Machine-learning estimates, not calculations

[surrogate r2SCAN+rVV10] tetragonal ZnF2(100) grown on cubic RuTe2(110): work of separation = 0.58 J/m²